A fitted model's guesses for real and hypothetical materials.

Be2CaWN4 in P1; ML-HSE06; density 5.5 g/cm³
Zr2InCl2 in R-3m; ML-vdW-DF3-opt2; density 5.2 g/cm³
CaTaO3 in Pnma; ML-HSE06; density 7.2 g/cm³
Ti3Rh5 in Pbam; ML-r²SCAN; density 10 g/cm³
SnPH16C20N7 in C2; ML-r²SCAN; density 1.6 g/cm³
Mn3MoW2O11 in R-3c; ML-r2SCAN+U+rVV10; density 7.0 g/cm³
Y4SiSeS2 in P2/m; ML-r²SCAN; density 4.8 g/cm³
B4S3Cl4 in P-1; ML-r2SCAN+rVV10; density 2.0 g/cm³
Cs3Ge8Sb in Imm2; ML-r2SCANh; density 4.4 g/cm³
Zn7As3 in C2/m; ML-r²SCAN; density 6.2 g/cm³
Sr2Al4In3 in Cmce; ML-r²SCAN; density 4.7 g/cm³
MgGa3GeN5 in P21; ML-r²SCAN; density 5.4 g/cm³